ML-r²SCAN+rVV10 predicts that a-LuNbOxNy (Lu:Nb = 55:45, O:N = 72:28) (remark: a learned potential made the glass) has a Young's modulus E of 120 GPa.